Machine-learning estimates, not calculations

According to surrogate HSE06, B on Si's site next to O on Si's site in diamond cubic Si (Fd-3m) has a complex binding energy, B_Si(-1) + O_Si(+1) → B_Si–O_Si(0) of 0.83 eV.

According to ML-predicted HSE06, a complex of Cl replacing a N atom and a Cl_N substitution in wurtzite GaN has an energy gain upon Cl_N(0) + Cl_N(0) → Cl_N–Cl_N(0) of 0.19 eV.

At the surrogate HSE06 level, a single Se atom replacing O and Zr substituting for Al side by side in α-Al2O3 (remark: shallow levels aren't counted) shows a transition level above valence band (-1/-2) of 7.98 eV.

At the ML-estimated HSE06 level, Sn on Hf's site next to interstitial Cu in polar orthorhombic HfO2 shows a binding energy (positive if they attract) (Fermi level at mid-gap) of 0.21 eV.